{"compound": "triclinic Ba17Rb14O24", "space_group": "P1", "method": "ML-HSE", "predicted band gap [eV]": 2.49}